Estimated by a model fitted to DFT

4H-silicon carbide (P6_3mc), vacancy-mediated lanthanum diffusion on the silicon sublattice, charge state +3 / estimated HSE06 / migration barrier 5.43 eV
rock-salt magnesium oxide (Fm-3m), Sn_i migration, charge state 0 / estimated r²SCAN / migration barrier 0.87 eV
alpha-quartz SiO2 (P3221), vacancy of O next to interstitial Li / ML-HSE06 / binding energy (positive if they attract) (Fermi level at the valence band's top) -1.63 eV
diamond cubic silicon (Fd-3m), interstitial cobalt next to a substitutional gold dopant / estimated HSE06 (remark: shallow levels aren't counted) / transition level below conduction band (+1/0) 0.84 eV
2H-aluminum nitride, interstitial hydrogen next to a substitutional carbon impurity at the aluminum site / ML-predicted HSE06 (remark: shallow levels aren't counted) / transition level above valence band (+2/0) 2.35 eV
zinc-blende indium phosphide (F-43m), substitutional titanium impurity at the indium site next to a phosphorus-on-indium antisite defect / ML-HSE06 / binding energy (positive if they attract) (P_In(+2) + Ti_In(+1) → P_In–Ti_In(+3)) -0.5 eV
hexagonal boron nitride, substitutional fluorine impurity at the nitrogen site next to a substitutional calcium impurity at the boron site / estimated HSE06 / binding energy (positive if they attract) (between neutral defects) 5.11 eV
A-lanthanum oxide, substitutional phosphorus impurity at the oxygen site next to a substitutional germanium impurity at the lanthanum site / estimated HSE06 / binding energy (positive if they attract) (Ge_La(+1) + P_O(+3) → Ge_La–P_O(+4)) 1.78 eV
ordered Hf0.5Zr0.5O2 (Pc), substitutional nitrogen impurity at the oxygen site next to a substitutional boron impurity at the zirconium site, an ordered alloy / surrogate HSE06 / binding energy (positive if they attract) (B_Zr(+1) + N_O(+5) → B_Zr–N_O(+6)) 4.39 eV
monoclinic hafnium oxide (P2_1/c), vacancy-mediated bromine diffusion on the oxygen sublattice, charge state +3 / ML-estimated HSE06 / migration barrier 2.37 eV
zinc-blende GaSb (F-43m), interstitial Cl next to interstitial Cl / ML-HSE06 / binding energy (positive if they attract) (between neutral defects) 0.84 eV
wurtzite gallium nitride, nitrogen self-interstitial next to a substitutional hafnium impurity at the gallium site / ML-predicted HSE06 / binding energy (positive if they attract) (Hf_Ga(+1) + N_i(-1) → Hf_Ga–N_i(0)) 1.47 eV
baddeleyite (zirconia), interstitial vanadium next to a substitutional gallium impurity at the zirconium site / estimated HSE06 / binding energy (positive if they attract) (between neutral defects) 4.22 eV
zinc-blende Si0.5Ge0.5 (F-43m), vacancy on the silicon sublattice next to a substitutional aluminum impurity at the silicon site, an ordered alloy / ML-estimated HSE06 / binding energy (positive if they attract) (Fermi level at the valence band's top) 0.55 eV
zinc-blende ZnSe, substitutional molybdenum impurity at the zinc site next to a substitutional lithium impurity at the zinc site / ML-predicted HSE06 / binding energy (positive if they attract) (between neutral defects) 1.77 eV
θ-alumina (C2/m), interstitial vanadium next to a substitutional scandium impurity at the aluminum site / ML-predicted HSE06 / binding energy (positive if they attract) (Sc_Al(0) + vanadium_i(-1) → Sc_Al–vanadium_i(-1)) 0.81 eV